Surrogate-model predictions (not first-principles results)

the As(01$\bar{1}$2)/1L-MoSSe (S side down) contact was studied in ML-r2SCAN+rVV10, where its unrelaxed work of separation equals 0.39 J/m².
Within ML-r2SCAN+rVV10, monolayer PtSe2 on PdTe2 is found to have a unrelaxed work of separation of 0.31 J/m².
Within ML-r2SCAN+rVV10, the V(110)/1L-WSSe (Se side down) contact is found to have a unrelaxed work of separation of 1.49 J/m².
Within ML-r2SCAN+rVV10, the Sn(101)/1L-ZrS$_3$ contact is found to have a unrelaxed work of separation of 0.34 J/m².
Within ML-r2SCAN+rVV10, the HfSiS/1L-ZrSe$_2$ contact is found to have a unrelaxed work of separation of 0.27 J/m².
the Ir(100)/1L-PbI$_2$ contact was studied in ML-r2SCAN+rVV10, where its unrelaxed work of separation equals 1.65 J/m².
Within ML-r2SCAN+rVV10, the PtTe$_2$/1L-HfSe$_2$ contact is found to have a unrelaxed work of separation of 0.26 J/m².
the TaC(100)/1L-ZrS$_3$ contact was studied in ML-r2SCAN+rVV10, where its unrelaxed work of separation equals 0.85 J/m².
monolayer α-In2Se3 (octahedral In down) on NiSi2(110) was studied in ML-r2SCAN+rVV10, where its unrelaxed work of separation equals 0.71 J/m².
the Cr(100)/1L-SnO contact was studied in ML-r2SCAN+rVV10, where its unrelaxed work of separation equals 2.53 J/m².
Within ML-r2SCAN+rVV10, the TiTe$_2$/1L-MoSe$_2$ contact is found to have a unrelaxed work of separation of 0.28 J/m².
the Mo(110)/1L-SnS$_2$ contact was studied in ML-r2SCAN+rVV10, where its unrelaxed work of separation equals 7.72 J/m².
the HfTe$_2$/1L-SnSe contact was studied in ML-r2SCAN+rVV10, where its unrelaxed work of separation equals 0.33 J/m².
Within ML-r2SCAN+rVV10, the Ru(0001)/1L-SnS$_2$ contact is found to have a unrelaxed work of separation of 6.29 J/m².
Within ML-r2SCAN+rVV10, the TiN(100)/1L-HfSe$_2$ contact is found to have a unrelaxed work of separation of 0.90 J/m².
Within ML-r2SCAN+rVV10, monolayer MoSi2N4 on Bi(0001) is found to have a unrelaxed work of separation of 0.24 J/m².